{"formula": "Hf2RhIrAs2", "sg": "#6", "case": "C_As defect", "xc": "ML-r2SCAN with HSE06 band edges", "remark": "further charges may be stable", "trap level Et − Ev (+/0) [eV]": 0.13}
{"formula": "Sr(SCN)2", "sg": "#15", "case": "N_i defect", "xc": "ML-hybrid DFT (HSE06)", "remark": "further charges may be stable", "trap level Et − Ev (+/0) [eV]": 1.36}
{"formula": "AgMg2InSe4", "sg": "#121", "case": "Fe_Mg defect", "xc": "ML-DD-RSH-CAM", "remark": "further charges may be stable", "trap level Et − Ev (+/0) [eV]": 0.96}
{"formula": "Ca2Ta2O7", "sg": "#12", "case": "Ti_Ta defect", "xc": "ML-DD-RSH-CAM", "remark": "further charges may be stable", "trap level Et − Ev (+/0) [eV]": 2.16}
{"formula": "La4Zr3O12", "sg": "#1", "case": "F_O defect", "xc": "ML-hybrid DFT (HSE06)", "remark": "further charges may be stable", "trap level Et − Ev (+/0) [eV]": 4.70}
{"formula": "ordered Ge0.5Si0.5O2", "sg": "#152", "case": "F_O defect", "xc": "ML-r2SCAN with HSE06 band edges", "remark": "further charges may be stable", "trap level Et − Ev (+/0) [eV]": 4.32}
{"formula": "Cu2FeZr3S8", "sg": "#5", "case": "Mg_Fe defect", "xc": "ML-r2SCAN with HSE06 band edges", "remark": "further charges may be stable", "trap level Et − Ev (+/0) [eV]": 0.70}
{"formula": "MgNiO2", "sg": "#26", "case": "vanadium incorporated on the Ni sublattice", "xc": "ML-DD-RSH-CAM", "remark": "further charges may be stable", "trap level Et − Ev (+/0) [eV]": 3.74}
{"formula": "Ge2SiAs3", "sg": "#12", "case": "Po_As defect", "xc": "ML-DD-RSH-CAM", "remark": "further charges may be stable", "trap level Et − Ev (+/0) [eV]": 0.90}
{"formula": "ordered Mg0.25Hg0.25Zn0.5S", "sg": "#121", "case": "Er_Zn defect", "xc": "ML-hybrid DFT (HSE06)", "remark": "further charges may be stable; 4f levels left out", "trap level Et − Ev (+/0) [eV]": 2.64}
{"formula": "CaTiTeO6", "sg": "#149", "case": "N_O defect", "xc": "ML-DD-RSH-CAM", "remark": "further charges may be stable", "trap level Et − Ev (+/0) [eV]": 2.48}
{"formula": "KCu2NbS4", "sg": "#40", "case": "V_S defect", "xc": "ML-DD-RSH-CAM", "remark": "further charges may be stable", "trap level Et − Ev (+/0) [eV]": 1.66}